C6H12Cl2PbSe2 (No. 36) by ML-r2SCAN + SOC → r2SCAN+SOC band gap 2.3 eV
RbKTlCl3 (No. 11) by ML-r2SCAN + SOC → r2SCAN+SOC band gap 3.6 eV
C14H12CdF6O2S2 (No. 14) by ML-r2SCAN + SOC → r2SCAN+SOC band gap 3.2 eV
Ba3Mg2P4 (No. 12) by ML-r2SCAN + SOC → r2SCAN+SOC band gap 0.2 eV
PdSe2O5 (No. 36) by ML-r2SCAN + SOC → r2SCAN+SOC band gap 1.4 eV
Si17H15IO4 (No. 1) by ML-r2SCAN + SOC → r2SCAN+SOC band gap 2.3 eV
MgGaAlF6 (No. 149) by ML-r2SCAN + SOC → r2SCAN+SOC band gap 5.1 eV
Cd3Bi6Sb2SeO19 (P21) by ML-r2SCAN + SOC → r2SCAN+SOC band gap 2.6 eV